- TiAl(101) in contact with C-terminated WC(0001): ML-r2SCAN+rVV10 (remark: this method failed a lab check) contact angle 0 degrees
- CoAl(110) in contact with MoC(10$\bar{1}$0): ML-r2SCAN+rVV10 (remark: this method failed a lab check) contact angle 47 degrees
- Ba(110) on TiO2-ended SrTiO3(001) (cubic perovskite structure): ML-r2SCAN+rVV10 (remark: this method failed a lab check) contact angle 0 degrees
- Os(0001) in contact with rutile-type TiO$_2$(101): ML-r2SCAN+rVV10 (remark: this method failed a lab check) contact angle 123 degrees
- Cr(110) on NbB(111) (CrB structure): ML-r2SCAN+rVV10 (remark: this method failed a lab check) contact angle 68 degrees
- Bi(0001) on ZrO2(210) (polar orthorhombic hafnia structure): ML-r2SCAN+rVV10 (remark: this method failed a lab check) contact angle 60 degrees
- Co(0001) in contact with Ti-terminated Ti$_2$AlN(0001): ML-r2SCAN+rVV10 (remark: this method failed a lab check) contact angle 7 degrees
- Tl(0001) in contact with MgF$_2$(110): ML-r2SCAN+rVV10 (remark: this method failed a lab check) contact angle 102 degrees
- Na(110) in contact with GaPO$_4$(01$\bar{1}$2): ML-r2SCAN+rVV10 (remark: this method failed a lab check) contact angle 5 degrees
- Mg(0001) in contact with Pd-terminated PdCoO$_2$(0001): ML-r2SCAN+rVV10 (remark: this method failed a lab check) contact angle 0 degrees
- Ag(111) in contact with TiC(110): ML-r2SCAN+rVV10 (remark: this method failed a lab check) contact angle 13 degrees
- Y(0001) in contact with N-terminated tungsten carbide-type TaN(0001): ML-r2SCAN+rVV10 (remark: this method failed a lab check) contact angle 0 degrees